These calculated values have been blurred a little, so none is exact

monoclinic HfO2 in P21/c, Al on Hf's site next to interstitial H; approximate HSE06; binding energy of the complex for neutral defects (energy cost of separating the pair) 5.65 eV